compound & symmetry & case & functional & remark & transition level above valence band (0/-1) [eV] \\
\hline
Ga3HgSeSiTl2 & Cm, #8 & Li_Hg defect & ML-HSE06 & further charges may be stable & 0.03 \\